crystal & symmetry & theory & estimated lowest direct bandgap [eV] \\
\hline
Ba$_{2}$YScCl$_{10}$ & No. 15 & ML-r²SCAN+rVV10 & 4.11 \\
Na$_{6}$PS$_{5}$Cl & No. 9 & ML-HSE & 3.34 \\